Estimated by a model fitted to DFT

estimated r²SCAN+rVV10 run on P63/mmc Tm(10-10) on Pm-3m RuAl(100) finished: work of separation W_sep = 4.93 J/m2